A fitted model's guesses for materials that may not exist (not calculations)

1. BiSe2 (bismuth selenide) (C2/m), (010) surface plane, from the bulk band edges: ML-r2SCAN+rVV10 IP 5.28 eV
2. RaThInP3 (radium thorium indium phosphide) (Cmcm), (101) surface plane, from the bulk band edges: ML-hybrid DFT (HSE06) IP 4.33 eV